Estimates, from a fitted model

For each compound: ML-estimated band-gap energy [eV]; ML-estimated static dielectric constant; ML-estimated Debye temperature [K]; ML-estimated Young's modulus [GPa]; ML-estimated highest phonon frequency [cm⁻¹]
Ho1.4Tm0.6Cu2O5 = 2.2, 13, 392, 150, 696
KLaSe0.08S1.92 = 3.6, 11, 269, 60, 248
RbH2(BrO3)3 (space group P1) = 5.1, 6.8, 225, 27, 1447
Nd2MnCoO6 = 1.3, 18, 410, 170, 627
H4Se0.8S0.2O5 = 5.6, 5.4, 295, 24, 3058
HSc3(BrO2)2 = 4.8, 11, 344, 77, 1522
NdFeN2O6 = 2.4, 11, 339, 70, 1293
Na0.04Li1.96RuO3 = 0.14, 24, 504, 140, 674
GdMg3InS6 (space group R-3c) = 2.9, 14, 314, 78, 374
Cr0.23CuGa0.77O2 (space group R-3m) = 2.7, 10, 454, 160, 751
ScKSe2 = 2.4, 13, 277, 68, 266
YbAgTe2 = 0.9, 19, 162, 50, 140
SiPtS = 1.5, 19, 389, 220, 494
Ag2Hg3(TiS4)2 = 1.6, 28, 180, 41, 412
Tl2MnS3 (space group C2/c) = 1.2, 21, 157, 33, 350
TaAg1.83Cu1.17S4 = 2.7, 5.6, 189, 36, 416